Neural-network predictions for real and hypothetical materials (not simulated directly):

We ran ML-r²SCAN on a-Ge₃₀S₄₈Se₂₂ (remark: a learned potential made the glass) and found that its static dielectric constant ε_0 is 6.17.
We ran ML-r²SCAN on a-Ge₅₄Te₄₆ (remark: a learned potential made the glass) and found that its static dielectric constant ε_0 is 30.9.
We ran ML-r²SCAN on amorphous Sn55P25Mg11Al9 oxide (remark: a learned potential made the glass) and found that its static dielectric constant ε_0 is 10.6.
We ran ML-r²SCAN on a-Hf₀.₄₅Te₀.₂₉La₀.₂₆O₁.₈₇ (remark: a learned potential made the glass) and found that its static dielectric constant ε_0 is 18.7.
When a-Al₀.₈₄W₀.₁₆O₁.₇₄ is calculated with ML-r²SCAN (remark: a learned potential made the glass), the static dielectric constant ε_0 is 9.0.
When a-Hf₀.₉₄Ba₀.₀₆O₁.₉₄ is calculated with ML-r²SCAN (remark: a learned potential made the glass), the static dielectric constant ε_0 is 18.4.
When a-Ti₀.₆Mg₀.₂₁Al₀.₁₉O₁.₆₉₅ is calculated with ML-r²SCAN (remark: a learned potential made the glass), the static dielectric constant ε_0 is 20.5.
When a-Bi₀.₃₈Nb₀.₂₈Al₀.₂₄Ti₀.₁O₁.₈₃ is calculated with ML-r²SCAN (remark: a learned potential made the glass), the static dielectric constant ε_0 is 22.2.
We ran ML-r²SCAN on a-Si₀.₄₄Ge₀.₃₈B₀.₁₈O₁.₉₁ (remark: a learned potential made the glass) and found that its static dielectric constant ε_0 is 4.38.
We ran ML-r²SCAN on a-Zr₀.₄₂Hf₀.₂₆Al₀.₂₁Mg₀.₁₁OxNy (N/(N+O) = 0.28) (remark: a learned potential made the glass) and found that its static dielectric constant ε_0 is 20.9.
We ran ML-r²SCAN on amorphous Si61Zn28K11 oxide (remark: a learned potential made the glass) and found that its static dielectric constant ε_0 is 6.01.
We ran ML-r²SCAN on a-Mg₀.₄₅Al₀.₄B₀.₀₈Si₀.₀₇O₁.₃₁ (remark: a learned potential made the glass) and found that its static dielectric constant ε_0 is 8.4.
When a-Bi₃₄Ge₂₅Sb₂₄Se₁₇ is calculated with ML-r²SCAN (remark: a learned potential made the glass), the static dielectric constant ε_0 is 36.4.
We ran ML-r²SCAN on amorphous Al65Sr22B13 oxynitride with 5% N (remark: a learned potential made the glass) and found that its static dielectric constant ε_0 is 8.7.
We ran ML-r²SCAN on a-Zr₀.₅₂Ti₀.₄₈O₂ (remark: a learned potential made the glass) and found that its static dielectric constant ε_0 is 26.6.
We ran ML-r²SCAN on a-Al₀.₆₂B₀.₃₂Ti₀.₀₆O₁.₅₃ (remark: a learned potential made the glass) and found that its static dielectric constant ε_0 is 7.35.